Pb2TeI2 (P-3m1), (0001)-oriented surface by ML-r2SCAN+rVV10 => valence band maximum below the vacuum level 6.0 eV
indium tantalum telluride In3TaTe4 (I-43m), (110)-oriented surface by ML-r2SCAN => valence band maximum below the vacuum level 5.1 eV
rubidium gold hydride RbAuH3 (I4/mmm), (100)-oriented surface by ML-r2SCAN+rVV10 => valence band maximum below the vacuum level 5.1 eV
Sr2Ga2OS4 (P-3m1), (0001)-oriented surface by ML-r2SCAN+rVV10 => valence band maximum below the vacuum level 5.7 eV
strontium zinc nickel fluoride SrZnNiF6 (P-31c), (10-11)-oriented surface by ML-r2SCAN+U => valence band maximum below the vacuum level 7.2 eV
As4Se5 (P21/m), (10-2) surface by ML-r2SCAN+rVV10 => valence band maximum below the vacuum level 5.4 eV
cesium vanadium oxide Cs3VO4 (I4/m), (100)-oriented surface by ML-r2SCAN => valence band maximum below the vacuum level 4.0 eV
barium calcium arsenide Ba2CaAs2 (P21/c), (110)-oriented surface by ML-r2SCAN => valence band maximum below the vacuum level 3.0 eV